Machine-learning estimates, not calculations

Calculations on SrS(100) [Fm-3m] covered by V3Si(100) [Pm-3n] with surrogate r²SCAN+rVV10 (remark: this method failed a lab check: work of separation) yield a work of separation of 1.03 J/m².
Calculations on Li2S(110) [Fm-3m] covered by BaO(100) [Fm-3m] with surrogate r²SCAN+rVV10 yield a work of separation of 0.71 J/m².